an ML model of a dielectric-dependent hybrid + spin-orbit coupling gives β-In0.25Ga1.75O3/β-Al1.25In0.5Ga0.25O3 on β-AlGaO3(001) (remark: this method failed a lab check) a hole barrier from the first layer into the second of 0.09 eV.
an ML model of a dielectric-dependent hybrid + spin-orbit coupling gives the interface of KTa$_{x}$Nb$_{1-x}$O$_{3}$ (x = 0.75) with KNb$_{x}$Sb$_{1-x}$O$_{3}$ (x = 0.75), strained to LaScO$_{3}$ (001) (remark: this method failed a lab check) a hole barrier from the first layer into the second of 0.08 eV.
an ML model of a dielectric-dependent hybrid + spin-orbit coupling predicts that the interface of La$_{x}$Y$_{1-x}$ScO$_{3}$ (x = 0.5) with LaAl$_{x}$Lu$_{1-x}$O$_{3}$ (x = 0.5), strained to La$_{0.5}$Bi$_{0.5}$Al$_{0.5}$Sc$_{0.5}$O$_{3}$ (001) (remark: this method failed a lab check) has a hole barrier from the first layer into the second of -0.17 eV.
an ML model of a dielectric-dependent hybrid + spin-orbit coupling gives SrHfO3/KTaO3 on K0.5Ag0.5TaO3(001) (remark: this method failed a lab check) a hole barrier from the first layer into the second of -0.16 eV.
an ML model of a dielectric-dependent hybrid + spin-orbit coupling gives SrSnO3/BaZr0.5Ge0.5O3 on KNbO3(001) (remark: this method failed a lab check) a hole barrier from the first layer into the second of -0.49 eV.
an ML model of a dielectric-dependent hybrid + spin-orbit coupling gives the interface of β-(Al$_{x}$Ga$_{1-x}$)$_{2}$O$_{3}$ (x = 0.375) with β-(Al$_{x}$Ga$_{1-x}$)$_{2}$O$_{3}$ (x = 0.625), strained to β-AlGaO$_{3}$ (010) (remark: this method failed a lab check) a hole barrier from the first layer into the second of 0.09 eV.
an ML model of a dielectric-dependent hybrid + spin-orbit coupling gives the interface of β-(Al$_{x}$Ga$_{1-x}$)$_{2}$O$_{3}$ (x = 0.625) with β-(Al$_{x}$Ga$_{1-x}$)$_{2}$O$_{3}$ (x = 0.75), strained to β-AlGaO$_{3}$ (010) (remark: this method failed a lab check) a hole barrier from the first layer into the second of 0.07 eV.
an ML model of a dielectric-dependent hybrid + spin-orbit coupling gives the interface of SrGeO$_{3}$ with Ca$_{0.5}$Pb$_{0.5}$Hf$_{0.75}$Ti$_{0.25}$O$_{3}$, strained to KTaO$_{3}$ (001) (remark: this method failed a lab check) a hole barrier from the first layer into the second of -1.03 eV.
an ML model of a dielectric-dependent hybrid + spin-orbit coupling gives the interface of β-Al$_{x}$In$_{1-x}$GaO$_{3}$ (x = 0.75) with β-Al$_{0.5}$In$_{0.25}$Ga$_{1.25}$O$_{3}$, strained to β-Al$_{0.5}$Ga$_{1.5}$O$_{3}$ (010) (remark: this method failed a lab check) a hole barrier from the first layer into the second of -0.08 eV.
an ML model of a dielectric-dependent hybrid + spin-orbit coupling gives the interface of CaTi$_{x}$Ge$_{1-x}$O$_{3}$ (x = 0.75) with Ba$_{0.5}$Ca$_{0.5}$Zr$_{0.25}$Hf$_{0.75}$O$_{3}$, strained to SrTiO$_{3}$ (001) (remark: this method failed a lab check) a hole barrier from the first layer into the second of 0.40 eV.
an ML model of a dielectric-dependent hybrid + spin-orbit coupling gives the interface of SrZr$_{x}$Ti$_{1-x}$O$_{3}$ (x = 0.25) with YLuO$_{3}$, strained to SrTiO$_{3}$ (001) (remark: this method failed a lab check) a hole barrier from the first layer into the second of -0.47 eV.
an ML model of a dielectric-dependent hybrid + spin-orbit coupling predicts that the interface of β-Al$_{0.75}$In$_{0.5}$Ga$_{0.75}$O$_{3}$ with β-(Al$_{x}$Ga$_{1-x}$)$_{2}$O$_{3}$ (x = 0.625), strained to β-Ga$_{2}$O$_{3}$ ($\bar{2}$01) (remark: this method failed a lab check) has a hole barrier from the first layer into the second of 0.59 eV.
an ML model of a dielectric-dependent hybrid + spin-orbit coupling predicts that β-Al0.25Ga1.75O3/β-Al0.5In0.5GaO3 on β-Al2O3(001) (remark: this method failed a lab check) has a hole barrier from the first layer into the second of -0.33 eV.
an ML model of a dielectric-dependent hybrid + spin-orbit coupling predicts that SrZr0.75Sn0.25O3/LaScO3 on LaScO3(001) (remark: this method failed a lab check) has a hole barrier from the first layer into the second of -0.60 eV.
an ML model of a dielectric-dependent hybrid + spin-orbit coupling gives La0.5Y0.5AlO3/CaGeO3 on LaAlO3(001) (remark: this method failed a lab check) a hole barrier from the first layer into the second of 0.22 eV.
an ML model of a dielectric-dependent hybrid + spin-orbit coupling gives the interface of PbSnO$_{3}$ with La$_{x}$Bi$_{1-x}$GaO$_{3}$ (x = 0.5), strained to BaTiO$_{3}$ (001) (remark: this method failed a lab check) a hole barrier from the first layer into the second of -0.09 eV.
an ML model of a dielectric-dependent hybrid + spin-orbit coupling gives the interface of LaYO$_{3}$ with KTaO$_{3}$, strained to PbZr$_{0.5}$Ti$_{0.5}$O$_{3}$ (001) (remark: this method failed a lab check) a hole barrier from the first layer into the second of -0.07 eV.
an ML model of a dielectric-dependent hybrid + spin-orbit coupling gives the interface of SrSnO$_{3}$ with SrZrO$_{3}$, strained to LaSc$_{0.75}$In$_{0.25}$O$_{3}$ (001) (remark: this method failed a lab check) a hole barrier from the first layer into the second of -0.11 eV.
an ML model of a dielectric-dependent hybrid + spin-orbit coupling predicts that β-Al0.75In0.25GaO3/β-Al1.25In0.5Ga0.25O3 on β-Ga2O3(001) (remark: this method failed a lab check) has a hole barrier from the first layer into the second of 0.07 eV.
an ML model of a dielectric-dependent hybrid + spin-orbit coupling predicts that the interface of Ba$_{x}$Ca$_{1-x}$TiO$_{3}$ (x = 0.5) with BaSnO$_{3}$, strained to Ba$_{0.5}$Ca$_{0.5}$TiO$_{3}$ (001) (remark: this method failed a lab check) has a hole barrier from the first layer into the second of 0.84 eV.
an ML model of a dielectric-dependent hybrid + spin-orbit coupling gives Sr0.5Pb0.5SnO3/Sr0.5Ca0.5ZrO3 on CaZr0.25Hf0.75O3(001) (remark: this method failed a lab check) a hole barrier from the first layer into the second of 0.98 eV.
an ML model of a dielectric-dependent hybrid + spin-orbit coupling predicts that the interface of LaAl$_{x}$Sc$_{1-x}$O$_{3}$ (x = 0.5) with SrZr$_{x}$Sn$_{1-x}$O$_{3}$ (x = 0.5), strained to KNbO$_{3}$ (001) (remark: this method failed a lab check) has a hole barrier from the first layer into the second of 0.67 eV.
an ML model of a dielectric-dependent hybrid + spin-orbit coupling predicts that the interface of β-(Al$_{x}$Ga$_{1-x}$)$_{2}$O$_{3}$ (x = 0.75) with β-Al$_{0.75}$In$_{0.5}$Ga$_{0.75}$O$_{3}$, strained to β-Al$_{1.5}$In$_{0.5}$O$_{3}$ ($\bar{2}$01) (remark: this method failed a lab check) has a hole barrier from the first layer into the second of -0.66 eV.
an ML model of a dielectric-dependent hybrid + spin-orbit coupling gives the interface of LaGaO$_{3}$ with La$_{x}$Y$_{1-x}$LuO$_{3}$ (x = 0.5), strained to NaNbO$_{3}$ (001) (remark: this method failed a lab check) a hole barrier from the first layer into the second of -0.69 eV.